These calculated values have been blurred a little, so none is exact

Formula & Symmetry & Case & Theory & Remark & Result \\
\hline
4H-SiC & - & gallium on the silicon site next to an O_C substitution & approximate HSE06 & - & binding energy of the pair in charge state 0 1.23 eV \\
diamond cubic Si & Fd-3m & P on Si's site next to interstitial O & approximate HSE06 & - & binding energy of the pair in charge state +1 0.51 eV \\
monoclinic HfO2 & - & Zr on the Hf sublattice with the V_O defect as its nearest neighbour & approximate HSE06 & - & neutral binding energy -0.05 eV \\
HfZrO4 & Pc & substitutional carbon on the oxygen sublattice paired with a Ga_Hf substitution, an ordered alloy & approximate HSE06 & the host may rearrange around C_O–Ga_Hf(+5); C_O–Ga_Hf(+5) may not be converged; the host may rearrange around C_O(+6); C_O(+6) may not be converged; the host may rearrange around Ga_Hf(+1) & equilibrium binding energy at the host's own trapped hole's level 1.85 eV \\
HfSiO4 & I41/amd & La on Hf's site next to La on Hf's site & approximate HSE06 & - & +1/0 ionization level above the VBM 0.56 eV \\
baddeleyite (ZrO2) & - & La on Zr's site next to Nb on Zr's site & approximate HSE06 & - & binding energy of the pair in charge state +1 0.39 eV \\
SiGe, ordered as zinc blende (the real alloy is random) & - & single Sb atom replacing Si next to C occupying one Si site & approximate HSE06 & C_Si–Sb_Si(+1) can rearrange into a lower defect; C_Si(0) can rearrange into a lower defect & binding energy (positive if they attract) (C_Si(0) + Sb_Si(+1) → C_Si–Sb_Si(+1)) -0.57 eV \\
beta-Si3N4 & P63/m & Hf_Si-Mg_Si pair & approximate HSE06 & - & binding energy (positive if they attract) (Hf_Si(0) + Mg_Si(-1) → Hf_Si–Mg_Si(-1)) -0.03 eV \\
monoclinic Ga2O3 & - & single Ca atom replacing Ga with Fe occupying one Ga site as its nearest neighbour & approximate HSE06 & - & neutral-state association energy 0.62 eV \\
alpha-quartz SiO2 & P3221 & As on the Si sublattice and a vacancy left by a missing O atom side by side & approximate HSE06 & - & pair binding energy at total charge -1 1.11 eV \\
wurtzite GaN & - & nearest-neighbour pair of the Ge_Ga substitutional defect and the N vacancy & approximate HSE06 & - & +1/0 transition level relative to the CBM (downward) 0.62 eV \\
bixbyite In2O3 & - & Sn in place of one In atom beside a N atom occupying an O site & approximate HSE06 & - & +2/+1 transition level relative to the CBM (downward) 2.05 eV \\